1. monoclinic MgAl2Te4 [Pc, monoclinic], (010) slab: ML-r2SCAN ionization potential 5.67 eV
2. tetragonal SrTe2 [I4/mcm, tetragonal], (211) slab: ML-r2SCAN ionization potential 4.27 eV
3. RbAlF4 [Pmmn], (010) surface: ML-r2SCAN ionization potential 6.81 eV
4. triclinic MgInSbSe4 [P-1, triclinic], (010) slab: ML-r2SCAN ionization potential 5.67 eV